Estimates, from a fitted model

# ML-estimated elastic stiffness c_44 [GPa]; ML-estimated formation enthalpy [eV/atom]; ML-estimated bulk modulus [GPa]; ML-estimated thermal conductivity λ [W/(m K)]; ML-estimated Debye temperature [kelvin]
Pr2Ti2O7 is 75 -3.62 169 1.76 500
Ge2Mg is 25 -0.12 54 10.7 302
MnNi2B2C is 90 -0.21 203 19.4 541
TiSe0.2O1.8 is 61 -3.05 150 2.99 552
AlS is 10 -1.22 31.9 11.6 323
GaPd3 is 80 -0.51 171 38.7 304
Sr(BrO3)2 is 17 -0.82 31.9 1.63 257
K6Tb2FeBr12Cl2 is 7.6 -1.95 18.3 0.62 160
ErTa9Ir3 is 80 -0.40 231 14.0 269
InSeCl0.1I0.9 (I41/a) is 9 -0.64 17.0 0.82 133
KBa2ClO6 is 22 -1.80 58 1.17 292
Ne0.6Br0.4 is 2.8 -0.24 6.3 1.58 112
Ru0.4Mo0.6 is 90 0.02 282 21.2 401
La3V5Ge6 is 67 -0.64 99 3.59 332
MnB2O4 is 90 -2.61 193 9.5 759
BiTeF is 7.7 -1.13 35.5 1.08 151